Machine-learning estimates, not calculations

| Formula | Symmetry | System | Method | Remark | Result |
|---|---|---|---|---|---|
| α-Al₂O₃ | - | Ti_Al–Fᵢ | estimated HSE06 | shallow levels aren't counted | transition level below conduction band (0/-1) 3.41 eV |
| wurtzite ZnO | P63mc | vacancy of Zn next to interstitial F | ML-predicted HSE06 | - | binding energy (positive if they attract) (Fermi level at the valence band's top) 1.78 eV |
| 2H-MoS₂ | - | In_Mo–Mg_Mo | ML-HSE06 | shallow levels aren't counted | transition level above valence band (-1/-2) 0.46 eV |
| h-BN | #194 | Ga_B–Ge_B | surrogate HSE06 | - | binding energy (positive if they attract) (Ga_B(0) + Ge_B(-1) → Ga_B–Ge_B(-1)) 0.41 eV |
| 2H-WSe₂ | #194 | Si_W–Liᵢ | surrogate HSE06 | shallow levels aren't counted | transition level above valence band (+1/0) 0 eV |
| CdTe | #216 | calcium diffusing interstitially, zinc-blende, +2 charge state | surrogate HSE06 | - | migration barrier 0.91 eV |
| alpha-quartz GeO₂ | #152 | Na_Ge–Ti_Ge | ML-HSE06 | shallow levels aren't counted | transition level above valence band (-1/-2) 3.07 eV |
| wurtzite AlN | P63mc | Mo on Al's site next to O on N's site | estimated HSE06 | - | binding energy (positive if they attract) (between neutral defects) 2.02 eV |